Values estimated by a neural network for known or invented materials (not first-principles results).

InAsP (43.75% P)/InAlP (75% In), coherently strained to (110)-oriented InP by ML-HSE06+SOC (remark: this method failed a lab check) => conduction band discontinuity ΔEc (positive if higher in In₀.₇₅Al₀.₂₅P) 0.4 eV
Mo in Ru at 600 K by ML-DFT (r2SCAN) => grain boundary segregation free energy -0.2 eV
Ba₃AlSb₃ in #62, (101) surface, from the bulk band edges by ML-r2SCAN+rVV10 => VBM depth below vacuum 2.8 eV
Cu (100) grown on DyCl₃ (001) by ML-r2SCAN+rVV10 (remark: this method failed a lab check) => interfacial work of separation 0.4 J/m^2
β-Ga₂O₃ (2̄01) contacted by ZrGe₂ by ML-r2SCAN with HSE06 band edges (remark: this method failed a lab check) => barrier height ΦBn -0.1 eV
ScSiCN in Pmc21 by ML-hybrid DFT (HSE06) => predicted energy band gap 2.1 eV
Cd(0001) on Ca-ended CaZrO3(010) (orthorhombic perovskite structure) by ML-r2SCAN+rVV10 (remark: this method failed a lab check) => interfacial work of separation 0.7 J/m^2
Au₃Zn₄ in #4, (001) surface by ML-RPBE => ΔE_O (RPBE) 0.9 eV
Ca2Pt2Si2N in C2/m by ML-DFT (r2SCAN) => ΔHf -1.1 eV per atom
CaTaN2 in P63/mmc, Ta migration by the vacancy mechanism, path: the easiest by ML-r2SCAN on a learned potential's paths => migration energy ΔEm 3.6 eV
BaAl₄Se₉S in #60, barium vacancy, in the growth regime where the defect forms most readily by ML-r2SCAN with HSE06 band edges (remark: further charges may be stable) => defect formation energy E^f for a mid-gap Fermi level 0.6 eV
CsLi₂Sb in #225, calculated at 300 K by ML-DFT (r2SCAN) => κL (isotopically pure) 1.8 W/(m·K)